Crystal & Symmetry & System & Theory & Remark & Result \\
\hline
monolayer SnO/Ti(0001) & - & - & ML-r2SCAN+rVV10 & - & unrelaxed separation energy per unit area 1.7 J/m^2 \\
BaBiVO5 & P-1 & - & ML-DFT (r2SCAN) & - & effective mass of a hole (m*$_{h}$) 2.9 m_0 \\
Bi$_{2}$Sn$_{2}$O$_{7}$(110)/t-ZrO$_{2}$(001) junction & - & - & ML-r2SCAN+rVV10 with HSE06 band edges & - & valence band step from the substrate to the film 0.7 eV \\
Ca4Zr2Se3N6 & C2/c & - & ML-r2SCAN+rVV10 & - & predicted band gap 1.3 eV \\
Co$_{3}$Ir$_{4}$O$_{10}$Cl$_{2}$ & C2/m & - & ML-r2SCAN+U & - & effective mass of a hole (m*$_{h}$) 3 m_0 \\
amorphous Ge65Zn29Sb6 oxide & - & - & ML-r2SCAN+rVV10 & a learned potential made the glass & ΔE$_{f}$ -1.7 eV atom⁻¹ \\
Au$_{2}$SnO$_{3}$ & P2$_{1}$2$_{1}$2$_{1}$ & - & ML-DFT-PBEsol & - & clamped-ion dielectric permittivity ε(∞) 8 \\
CaLa$_{2}$B$_{2}$N$_{4}$ & Pmmn & - & ML-r2SCAN+rVV10 & - & predicted band gap 0.0 eV \\
Sr$_{2}$GeSe$_{4}$ & Ama2 & Nd incorporated on the Sr sublattice & ML-DD-RSH-CAM & further charges may be stable; 4f levels left out & (+/0) defect level above the top of the valence band 2.8 eV \\
Cd$_{5}$P$_{2}$I$_{4}$ & P31m & - & ML-r2SCAN+rVV10 & - & effective mass of a hole (m*$_{h}$) 1.0 m_0 \\
Ag7Al7TcHF32 & P1 & - & ML-DFT (r2SCAN) & - & formation energy per atom -2.9 eV atom⁻¹ \\
W3MoTe6Se2 & P-6m2 & H on Se's site & ML-r2SCAN with HSE06 band edges & further charges may be stable & (+/0) defect level above the top of the valence band 0.6 eV \\
PdPtAu6 & P4/mmm & (312) surface & an ML model of the study of adsorption in HSE06 (starting from r2SCAN's structures) & - & ΔE$_{ads}$(H$_{2}$O) at the HSE06 level -0.4 eV \\
melt-quenched amorphous Ta$_{30.2}$O$_{58.7}$N$_{11.2}$ & - & - & ML-r2SCAN with HSE06's shift & a learned potential made the glass; this method failed a lab check & predicted Tauc bandgap E$_{g}$ 3.8 eV \\
HfBeCd$_{3}$GeS$_{7}$ & P2/c & - & ML-GW (G0W0@r2SCAN) & - & predicted band gap 2.0 eV \\
Ag3Lu on amorphous ZrO2 & - & - & ML-DFT (r2SCAN) & a learned potential made the glass; this method failed a lab check & effective metal work function 3.7 eV \\
(1 1 0)-oriented LiSrBiMoO$_{6}$ surface & Pna2$_{1}$ & from the bulk band edges & ML-DFT (r2SCAN) & - & ionization potential 6.0 eV \\
GeNbS$_{2}$ & P6$_{3}$/mmc & - & ML-PBEsol + spin-orbit coupling & - & resistivity ρ at 300 K 38 μΩ·cm \\
RuAl(110)/ZrSi$_{2}$(021) junction, fit 3 & - & - & ML-r2SCAN+rVV10 & this method failed a lab check & ideal work of separation 3.9 J/m^2 \\
BaNi$_{3}$Ge$_{2}$ & P6$_{3}$/mmc & - & ML-DFT (r2SCAN) & - & predicted band gap 0.0 eV \\
InGaAs$_{2}$ covered by Si$_{x}$Zr$_{1-x}$O$_{2}$ (x = 0.7) & - & - & ML-r2SCAN with hybrid band edges & a learned potential made the glass; this method failed a lab check & conduction-band offset ΔE$_{c}$ (insulator relative to the semiconductor) 3.9 eV \\
Tc(SO4)(OH)·2H2O & P21/c & - & ML-r2SCAN+U+rVV10 & - & compression modulus 42 GPa \\
melt-quenched amorphous La$_{19.3}$Si$_{18.5}$O$_{54.7}$N$_{7.5}$ & - & - & ML-hybrid DFT (HSE06) & a learned potential made the glass & predicted band gap (tail states included) 4.8 eV \\
(0 1 0)-oriented Ho$_{4}$Pd$_{3}$AgP$_{4}$ surface & Pm & - & ML-DFT (r2SCAN) & - & E$_{surf}$ 1.3 J/m^2 \\